Within ML-r²SCAN+rVV10, HgCa$_3$ (#62) is found to have a G of 10.8 GPa. The (11-20) surface plane of V$_2$N (#164) was studied in ML-DFT (r2SCAN), where its specific surface energy equals 2.91 J/m^2. MgScTePSe (Cmm2) was studied in ML-DFT (r2SCAN) (remark: without LO-TO splitting), where its highest Γ-point phonon frequency equals 375 cm⁻¹. Within ML-r²SCAN+rVV10, Cu3Au(111) on GaPO4(01−12) (berlinite structure) (remark: this method failed a lab check) is found to have a work of separation (WoS) of 0.80 J/m^2. a film of Sc$_3$RuC$_4$ on ZnO (0001) was studied in ML-r²SCAN with HSE06 band edges (remark: this method failed a lab check), where its Schottky barrier Φ$_n$ equals -0.59 eV. Within ML-DFT (r2SCAN), ZnMgZr (#194) is found to have a plasma frequency ω$_p$ of 3.32 eV. trigonal AgScSe$_2$ (10-10)/hexagonal Al$_5$C$_3$N (0001) was studied in ML-r²SCAN+rVV10 (remark: this method failed a lab check), where its work of interfacial separation equals 0.48 J/m^2. The (010) surface plane of SnZn$_2$GeN$_4$ (#31) was studied in an ML model of the study of adsorption in HSE06+D4 (starting from r²SCAN's structures), where its energy of adsorption of CO from the D4-corrected HSE06 hybrid functional equals -0.67 eV. Within ML-r²SCAN with HSE06's shift, amorphous La$_{49}$P$_{16}$S$_{35}$ (remark: a learned potential made the glass; this method failed a lab check) is found to have an estimated Tauc optical gap of 2.43 eV. Within ML-DFT (r2SCAN), the (0001) surface plane of Au$_{16}$BiTi$_3$Ca$_4$ (#187) is found to have a work function of 3.95 eV. Bi$_4$AsO$_7$Br$_3$ (#8) was studied in ML-r²SCAN+D4, where its bulk modulus equals 42.8 GPa. Within ML-r²SCAN+rVV10 with HSE06 band edges, chalcopyrite CuInTe$_2$ (110) deposited on cubic ThO$_2$ (110) is found to have a valence band discontinuity ΔE$_v$ (positive if higher in CuInTe$_2$) of 2.88 eV.